formula	space group	theory	remark	highest-frequency Γ mode without LO–TO splitting [cm⁻¹]
MgCdTeSe	No. 24	ML-r2SCAN+rVV10	without LO-TO splitting	275
ordered Zn2.5Hg2.5S6	No. 33	ML-r2SCAN+U	without LO-TO splitting	382
NiFeSe4	P21/c	ML-r2SCAN+rVV10	without LO-TO splitting	287
In2UI4Cl2	C2/m	ML-r2SCAN+rVV10	without LO-TO splitting	240